Estimates for ideal, clean interfaces

* hexagonal ThNi₂ (101̄1)/tetragonal WSi₂ (101) junction: ML-r²SCAN+rVV10 work of separation 3.25 J/m²
* cubic YMg (110)/rhombohedral LaCuO₂ (112̄0) junction: ML-r²SCAN+rVV10 (remark: this method failed a lab check: work of separation) work of separation 1.47 J/m²
* Re(0001) on LiGaO2(100) (β-NaFeO2 structure): ML-r²SCAN+rVV10 (remark: this method failed a lab check: a work of adhesion's change between two substrates) work of separation 1.97 J/m²
* Pm-3m HoTl(100) on Fm-3m ZrN(100): ML-r²SCAN+rVV10 work of separation 2.25 J/m²
* monoclinic Co₂Al₉ (001)/orthorhombic Ba₂In₂O₅ (100) junction: ML-r²SCAN+rVV10 (remark: this method failed a lab check: work of separation) work of separation 2.68 J/m²
* tetragonal FeNi (101)/tetragonal ZnSiAs₂ (110) junction: ML-r²SCAN+rVV10 (remark: this method failed a lab check: work of separation) work of separation 2.21 J/m²
* cubic ZrRu (110)/cubic In₂O₃ (110) junction: ML-r²SCAN+rVV10 (remark: this method failed a lab check: work of separation) work of separation 3.27 J/m²
* P63/mmc NbSe2(0001) on P4/mmm TaRu(101): ML-r²SCAN+rVV10 work of separation 2.34 J/m²
* cubic Ir (110)/rhombohedral CuGaO₂ (011̄2) junction: ML-r²SCAN+rVV10 (remark: this method failed a lab check: work of separation) work of separation 2.05 J/m²
* hexagonal ZrB₂ (112̄0)/tetragonal NbPd₃ (001) junction: ML-r²SCAN+rVV10 work of separation 4.77 J/m²
* orthorhombic Cu₃Ge (100)/tetragonal IrO₂ (100) junction: ML-r²SCAN+rVV10 work of separation 2.23 J/m²
* cubic Nb (110)/tetragonal NbPd₃ (001) junction: ML-r²SCAN+rVV10 work of separation 5.06 J/m²
* orthorhombic CaSnO₃ (010)/tetragonal La₂O₂Te (102) junction: ML-r²SCAN+rVV10 work of separation 1.69 J/m²
* Sc (0001)–Sc-terminated ScB₂ (112̄1) interface: ML-r²SCAN+rVV10 (remark: this method has passed no lab check, and failed one on pairs that react) work of separation 2.41 J/m²
* Fd-3m LaNi2(110) on P6/mmm LaCu2(10-11): ML-r²SCAN+rVV10 work of separation 2.35 J/m²
* tetragonal Ti₅Te₄ (110)/cubic Th (100) junction: ML-r²SCAN+rVV10 work of separation 1.69 J/m²